Neural-network predictions for real and hypothetical materials (not calculations)

ML-r2SCAN+rVV10 gives the (001) surface of Hf2Ge3 (space group Pmmn) a work function of 4.74 eV.
ML-r2SCAN+rVV10 gives the Cd(10-10)/ML GeSe contact a unrelaxed work of separation of 0.55 J/m².
an ML model of the study of adsorption in HSE06+D4 (starting from r2SCAN's structures) predicts that the (112) surface of In10Sb3As7 (space group P-4m2) has an adsorption energy of H by HSE06+D4 of 0.27 eV.
ML-r2SCAN gives melt-quenched amorphous Si0.36B0.25N0.22O0.17 (mass density 2.638 g cm⁻³) (remark: a learned potential made the glass) a static dielectric constant of 11.5.
ML-r2SCAN+rVV10 gives Ir(001) on WO3(010) (monoclinic tungsten trioxide structure) (remark: this method failed a lab check) a work of separation of 0.82 J/m².
ML-r2SCAN+rVV10 predicts that the Ga2Ge2O7(11-1) surface (space group C2/c, No. 15) has an ionization energy of 8.26 eV.
ML-r2SCAN+rVV10 gives Sc2GeSe4 (space group C2/m, No. 12) a mean electron mass of 0.48 m_e.
ML-HSE06 gives YZn2Cr3S8 (space group R-3m, No. 166) an electronic permittivity of 6.98.
ML-r2SCAN+rVV10 with HSE06 band edges gives hexagonal ZnO(11-20) covered by rhombohedral AlF3(0001) a valence offset (film less substrate) of -3.93 eV.
ML-r2SCAN gives Au7InAl2 (space group I4/mmm) (remark: without LO-TO splitting) a top optical phonon of 267 cm-1.
ML-r2SCAN predicts that a neutral O vacancy (V_O) in K2PrZr(PO4)3 (space group P213, No. 198) (O-rich) has a defect formation energy of 4.82 eV.
ML-r2SCAN+rVV10 with HSE06 band edges predicts that the Cu(111)/Ca-terminated CaSnO3(010) interface has an electron barrier of 0.78 eV.